Estimates, from a fitted model

Columns: ML-estimated refractive index n; ML-estimated electronic permittivity
Ca2Lu2SiO7 | 1.86, 3.37
Ba7Si3S12F2 | 2.10, 4.35
Cs2Mg2(SO4)3 [P213] | 1.55, 2.41
MoRbLiO4 | 1.64, 2.68
CaHO2 | 1.62, 2.75
RbCo0.5Fe0.5Cl3 | 1.73, 3.05
NiCS3 [R-3c] | 2.72, 7.1
SrZn(SiO3)2 [C2/c] | 1.72, 2.91